Surrogate-model predictions

| formula | functional | remark | work of separation [J/m²] |
|---|---|---|---|
| anti-Ruddlesden-Popper Ca4P2O(001)/PbFCl-type BaHCl(001) | ML-predicted r²SCAN+rVV10 | - | 0.7 |
| L12 NbIr3(110)/rhombohedral CdCl2(0001) | ML-predicted r²SCAN+rVV10 | this method failed a lab check: work of separation | 0.9 |
| δ-Ni2Si(001)/orthorhombic TcP3(100) | ML-predicted r²SCAN+rVV10 | this method failed a lab check: work of separation | 3.2 |
| tetragonal TiGa3(112)/cubic Ca(100) | ML-predicted r²SCAN+rVV10 | - | 1.7 |
| Cmce CoGe2(111) on F-43m GaP(100) | ML-predicted r²SCAN+rVV10 | this method failed a lab check: work of separation | 2 |
| hexagonal Ru(0001)/Mn5Si3-type Y5Si3(0001) | ML-predicted r²SCAN+rVV10 | - | 3.9 |
| marcasite-type CuSe2(010)/α2-Ti3Al(0001) | ML-predicted r²SCAN+rVV10 | - | 3.2 |
| Ag(001) on Al2O3(11−20) (corundum structure) | ML-predicted r²SCAN+rVV10 | this method failed a lab check: a work of adhesion's change between two substrates | 0.9 |
| cubic YPt3(100)/hexagonal VB2(10-12) | ML-predicted r²SCAN+rVV10 | - | 4.9 |
| antiperovskite Ti3InN(111)/α-Ga(001) | ML-predicted r²SCAN+rVV10 | - | 2.8 |
| hexagonal Pd2Ge(11-21)/monoclinic Hf2Te(001) | ML-predicted r²SCAN+rVV10 | - | 1.8 |
| orthorhombic ZrPtGe(001)/hexagonal PtSn(10-11) | ML-predicted r²SCAN+rVV10 | - | 3.1 |